Calculated results with some random noise added

Calculations on Cl on O's site next to Cl on O's site in wurtzite ZnO with approximate HSE06 yield a charge-neutral pair binding energy of -0.89 eV. Calculations on a complex of substitutional C on the Ga sublattice and F substituting for N in hexagonal GaN with approximate HSE06 yield a complex binding energy with E_F at mid-gap of 0.77 eV. With approximate HSE06, we obtain for As on Si's site next to interstitial Si in diamond cubic Si (space group Fd-3m) a binding energy associated with As_Si(+1) + Si_i(+2) → As_Si–Si_i(+3) of -0.64 eV. With approximate HSE06, we obtain for substitutional N on the O site immediately neighbouring substitutional Ge on the Si site in α-quartz SiO2 a binding energy for all-neutral constituents of 0.78 eV. With approximate HSE06, we obtain for a H_i interstitial beside Al replacing a Ge atom in rutile GeO2 (space group P42/mnm) a complex binding energy for total charge 0 of 0.67 eV. Calculations on a vacant nitrogen site beside oxygen substituting for nitrogen in h-BN with approximate HSE06 (remark: O_N–v_N(+1) has rearranged away from the named sites; O_N–v_N can rearrange into a lower defect) yield a binding energy (positive if they attract) (Fermi level at the conduction band's bottom) of -2.12 eV. With approximate HSE06, we obtain for Zr at an Al site next to an extra, interstitial N atom in wurtzite AlN a binding energy (positive if they attract) (Zr_Al(+1) + N_i(0) → Zr_Al–N_i(+1)) of 0.88 eV. With approximate HSE06, we obtain for the P_Ge-P_Ge pair in SiGe, ordered as zinc blende (the real alloy is random) (remark: P_Ge–P_Ge can rearrange into a lower defect) a complex binding energy with E_F at the valence band's top of -0.31 eV. With approximate HSE06, we obtain for a complex of Mo in place of one In atom and a Si atom occupying an In site in bixbyite In2O3 a charge-neutral pair binding energy of 0.02 eV. Calculations on substitutional Al on the Hf site as a nearest neighbour of Al at a site normally held by Hf in Hf0.5Zr0.5O2 in hafnia's polar orthorhombic form, with Hf and Zr in alternate (001) planes with approximate HSE06 (remark: the host may rearrange around Al_Hf–Al_Hf(0); the host may rearrange around Al_Hf(+1)) yield a binding energy for E_F pinned at the host's own trapped hole's level of 1.12 eV. With approximate HSE06, we obtain for the 1NN complex of substitutional Zr on the Hf site with F on the O sublattice in monoclinic HfO2 a binding energy when E_F lies at the conduction band's bottom of 0.14 eV. With approximate HSE06, we obtain for Li on Ga's site next to a vacancy of O in β-Ga2O3 a defect-pair binding energy for Li_Ga(-2) + v_O(+2) → Li_Ga–v_O(0) of 2.19 eV.